These calculated values have been blurred a little, so none is exact.

For diffusion of indium-site beryllium via indium vacancies in zinc blende indium monophosphide (F-43m, cubic, -4 charge state) (remark: The guest and the vacancy have formal charges of one sign, so they may repel, and be kept together only by the definition), we find the approximate hybrid DFT (HSE06) highest TS energy among impurity hops to be about 2.70 eV.
Approximate hybrid DFT (HSE06) | Si migration by the vacancy mechanism in GaSb (F-43m, zinc-blende, on Ga's site, paired with a vacancy of Ga, charge -2) | highest TS energy among impurity hops | about 2.34 eV
Evaluating the highest TS energy among impurity hops for diffusion of nitrogen-site oxygen via nitrogen vacancies in wurtzite aluminium nitride (P6_3mc, hexagonal, +2 charge state) (remark: The guest and the vacancy have formal charges of one sign, so they may repel, and be kept together only by the definition) with approximate hybrid DFT (HSE06) gives about 4.1 eV.
Turning to diffusion of lanthanum-site zirconium via lanthanum vacancies in hexagonal lanthanum sesquioxide (P-3m1, trigonal, -2 charge state), the approximate DFT (r2SCAN) highest TS energy among impurity hops amounts to 1.49 eV.
In the case of diffusion of oxygen-site chlorine via oxygen vacancies in tetragonal tin(II) oxide (P4/nmm, tetragonal, +1 charge state), the highest TS energy among impurity hops from approximate DFT (r2SCAN) is about 0.16 eV.
Note that the approximate DFT (r2SCAN) highest TS energy among impurity hops for diffusion of platinum-site nickel via platinum vacancies in fcc platinum (Fm-3m, cubic) is 0.84 eV.
The approximate DFT (r2SCAN) result for the highest TS energy among impurity hops of diffusion of nitrogen-site phosphorus via nitrogen vacancies in β-trisilicon tetranitride (P6_3/m, hexagonal, +1 charge state) (remark: At the highest saddle the closed shell isn't the lowest electronic state) is 3.33 eV.
As for diffusion of ruthenium-site copper via ruthenium vacancies in hcp elemental ruthenium (P6_3/mmc, hexagonal), the highest TS energy among impurity hops with approximate DFT (r2SCAN) comes out at 1.54 eV.
In this work, the highest TS energy among impurity hops for N migration by the vacancy mechanism in SnO2 (P42/mnm, rutile, on O's site, paired with a vacancy of O, charge +1) at the approximate hybrid DFT (HSE06) level is about 1.29 eV.
With the approximate DFT (r2SCAN) functional, the highest TS energy among impurity hops for Co migration by the vacancy mechanism in NiSi2 (Fm-3m, fluorite-type, on Ni's site, paired with a vacancy of Ni) (remark: The final single points moved r2SCAN's barrier by +0.30 eV, so it depends on the k-points, or on which electronic state a run finds; In r2SCAN the search met a form with two or more host atoms on other elements' sites, 2.0 eV under the path's top; The r2SCAN search in 96 sites also met a path whose top is at only about 3.0 eV) works out to about 3.3 eV.
[approximate DFT (r2SCAN)] The highest TS energy among impurity hops for diffusion of beryllium-site lithium via beryllium vacancies in wurtzite beryllium monoxide (P6_3mc, hexagonal, -3 charge state) (remark: The guest and the vacancy have formal charges of one sign, so they may repel, and be kept together only by the definition) is about 0.9 eV.
In the case of B migration by the vacancy mechanism in GaSb (F-43m, zinc-blende, on Ga's site, paired with a vacancy of Ga, charge -3), the highest TS energy among impurity hops from approximate DFT (r2SCAN) is about 2.3 eV.
For a system consisting of diffusion of titanium-site tungsten via titanium vacancies in rock salt titanium(IV) carbide (Fm-3m, cubic) (remark: The C atoms round a vacancy of Ti can bond to each other in many ways, of which a search meets only some), the approximate DFT (r2SCAN) highest TS energy among impurity hops is about 6.58 eV.
Property: highest TS energy among impurity hops; system: diffusion of nickel-site manganese via nickel vacancies in fcc nickel (Fm-3m, cubic); approximate DFT (r2SCAN) value: 0.85 eV.
Density functional theory with approximate DFT (r2SCAN) puts the highest TS energy among impurity hops for Ca migration by the vacancy mechanism in ZnSe (F-43m, zinc-blende, on Zn's site, paired with a vacancy of Zn, charge -2) (remark: The r2SCAN search in 128 sites also met a path whose top is at only about 1.3 eV) at 0.61 eV.
For diffusion of boron-site tin via boron vacancies in zinc blende boron monoarsenide (F-43m, cubic, -2 charge state) (remark: The r2SCAN search in 216 sites also met a path whose top is at only about 3.6 eV), the highest TS energy among impurity hops expected from approximate hybrid DFT (HSE06) is 1.61 eV.
